Estimated by a model fitted to DFT

1. film of HoTl(100) on Au(111): ML-estimated r2SCAN+rVV10 interfacial work of separation 3.2 J/m^2
2. film of SrSi$_6$N$_8$(010) on Li$_3$Sb(111): ML-estimated r2SCAN+rVV10 interfacial work of separation 1.2 J/m^2
3. film of Al(111) on Ni$_3$Se$_2$(10-11): ML-estimated r2SCAN+rVV10 interfacial work of separation 1.5 J/m^2
4. Ca(001) on VC(110) (rock salt structure): ML-estimated r2SCAN+rVV10 (remark: this method has passed no lab check, and failed one on pairs that react) interfacial work of separation 2.9 J/m^2
5. film of Zr$_5$Te$_6$(10-11) on VTc(110): ML-estimated r2SCAN+rVV10 interfacial work of separation 2.1 J/m^2
6. Al(111) coating on β-NaFeO2-type LiGaO$_2$(010): ML-estimated r2SCAN+rVV10 (remark: this method failed a lab check: a work of adhesion's change between two substrates) interfacial work of separation 1.5 J/m^2
7. Fd-3m MgIn2S4(100) on Fm-3m CdO(100): ML-estimated r2SCAN+rVV10 interfacial work of separation 0.6 J/m^2
8. film of Os(10-11) on Hf$_2$Te(100): ML-estimated r2SCAN+rVV10 interfacial work of separation 3.7 J/m^2
9. film of TaO$_2$(100) on cubic ZrO$_2$(110): ML-estimated r2SCAN+rVV10 (remark: this method failed a lab check: work of separation) interfacial work of separation 1.8 J/m^2
10. film of Cu(111) on Ca$_4$Bi$_2$O(001): ML-estimated r2SCAN+rVV10 (remark: this method failed a lab check: work of separation) interfacial work of separation 1.3 J/m^2
11. Al(001) coating on rock salt-type HfN(110): ML-estimated r2SCAN+rVV10 (remark: this method has passed no lab check, and failed one on pairs that react) interfacial work of separation 3 J/m^2
12. Li(110) on SrHfO3(001) (orthorhombic perovskite structure): ML-estimated r2SCAN+rVV10 (remark: this method failed a lab check: a work of adhesion's change between two substrates) interfacial work of separation 1.2 J/m^2
13. film of ScPd$_3$(110) on NbSe$_3$(001): ML-estimated r2SCAN+rVV10 interfacial work of separation 1.8 J/m^2
14. Cr(110) on Al2SiO5(001) (andalusite structure): ML-estimated r2SCAN+rVV10 (remark: this method failed a lab check: a work of adhesion's change between two substrates) interfacial work of separation 1.6 J/m^2
15. film of Tl(10-11) on ZnSe$_2$(110): ML-estimated r2SCAN+rVV10 (remark: this method failed a lab check: work of separation) interfacial work of separation 1.1 J/m^2
16. Bi(0001) on PdCoO2(01−12) (delafossite structure): ML-estimated r2SCAN+rVV10 (remark: this method has passed no lab check, and failed one on pairs that react) interfacial work of separation 0.8 J/m^2
17. film of Ag(100) on LaSb(100): ML-estimated r2SCAN+rVV10 interfacial work of separation 1.4 J/m^2
18. film of Cr(110) on Sr$_2$In$_2$O$_5$(100): ML-estimated r2SCAN+rVV10 (remark: this method failed a lab check: work of separation) interfacial work of separation 3.4 J/m^2
19. film of Pd$_7$Se$_2$(100) on CaCrO$_4$(110): ML-estimated r2SCAN+rVV10 (remark: this method failed a lab check: work of separation) interfacial work of separation 0.6 J/m^2
20. P-3m1 Ac2O3(01-11) on P-421m AgYTe2(101): ML-estimated r2SCAN+rVV10 interfacial work of separation 1.1 J/m^2
21. film of Mo$_5$Si$_3$(110) on ZrRh$_3$(111): ML-estimated r2SCAN+rVV10 interfacial work of separation 4.7 J/m^2
22. film of NbAu$_2$(10-10) on PbI$_2$(0001): ML-estimated r2SCAN+rVV10 (remark: this method failed a lab check: work of separation) interfacial work of separation 1 J/m^2
23. film of Ni$_2$In$_3$(10-10) on BaCu$_2$Se$_2$(100): ML-estimated r2SCAN+rVV10 (remark: this method failed a lab check: work of separation) interfacial work of separation 2 J/m^2
24. P63/mmc PtSb(10-10) on Fm-3m Al(100): ML-estimated r2SCAN+rVV10 interfacial work of separation 1.4 J/m^2
25. film of NbAs(001) on Pd$_3$Sn(100): ML-estimated r2SCAN+rVV10 interfacial work of separation 3.8 J/m^2
26. film of TlSbTe$_2$(11-20) on Li$_2$Te(110): ML-estimated r2SCAN+rVV10 interfacial work of separation 0.5 J/m^2
27. film of Zr$_3$Te(110) on Cr$_3$C$_2$(001): ML-estimated r2SCAN+rVV10 interfacial work of separation 4.3 J/m^2
28. R-3m MoB2(10-14) on Fm-3m Al(111): ML-estimated r2SCAN+rVV10 interfacial work of separation 2.6 J/m^2
29. film of As(0001) on rock-salt NbN(100): ML-estimated r2SCAN+rVV10 interfacial work of separation 1.1 J/m^2
30. film of Al(110) on PdSi(101): ML-estimated r2SCAN+rVV10 interfacial work of separation 2.2 J/m^2
31. film of TlErS$_2$(0001) on AgAlSe$_2$(101): ML-estimated r2SCAN+rVV10 interfacial work of separation 0.2 J/m^2
32. C2/m Ni3Sn4(001) on F-43m NbFeSb(100): ML-estimated r2SCAN+rVV10 (remark: this method failed a lab check: work of separation) interfacial work of separation 2.5 J/m^2